Predictions of a model fitted to DFT for real and hypothetical materials (not first-principles results)

InP0.9375As0.0625/Al0.625In0.375P on InP(001)
functional: ML-HSE06 + SOC
remark: this method failed a lab check
hole barrier from InAs0.0625P0.9375 into In0.375Al0.625P: 0.12 eV

In0.25Al0.75As0.5P0.5/AlAs0.9375Sb0.0625 on GaAs(110)
functional: ML-HSE06 + SOC
remark: this method failed a lab check
hole barrier from In0.25Al0.75As0.5P0.5 into AlAs0.9375Sb0.0625: -0.23 eV